Rough figures, taken from calculations and perturbed at random.

Density functional theory with approximate PBE0 puts the ε(0/-1) − E_v for La on Hf's site next to Si on Hf's site in HfO2 (Pca21) at 1.2 eV.
In the approximate HSE description of vacancy-mediated Sc diffusion on the Mg sublattice in MgO (q=-1), the E_m (3D) is about 2.9 eV.
The approximate HSE functional places the valence band discontinuity ΔE_v (positive if higher in AlN) for the interface between AlN and the GaN(0001) substrate at about -0.49 eV.
The approximate HSE functional places the E_b (energy cost of separating the pair) for neutral pair from neutral constituents for the C(Ga)–P(N) center in GaN (remark: C_Ga–P_N(+1) can rearrange into a lower defect; C_Ga–P_N can rearrange into a lower defect) at 0.91 eV.
This section concerns the F(O)–Si(Hf) center in monoclinic HfZrO4 (#7, an ordered alloy), whose metastable E_c − ε(0/-1) in approximate HSE is 0.66 eV.
The approximate r²SCAN prediction for the upper bound on the migration barrier in the (1 0 0) plane of diffusion of interstitial B in monoclinic ZrO2 (#14, q=+3) is 1.0 eV.
For monolayer GaS on RuAl(110) (remark: this method failed a lab check: a barrier's change between two contacts, against spectra), the Schottky barrier height for electrons at the approximate r2SCAN+rVV10 with HSE06 band edges level of theory is 0.83 eV.
The approximate HSE number for the E_b (energy cost of separating the pair) for E_F = E_v + E_g/2 of the Cl(Se)–Cl(Se) center in 2H-WSe2 (#194) (remark: Cl_Se–Cl_Se(+2) has its parts in two layers) is -0.07 eV.
